amorphous Ge42Si25Se33 by ML-r²SCAN with HSE06's shift (remark: a learned potential made the glass; this method failed a lab check) → predicted Tauc gap 0.91 eV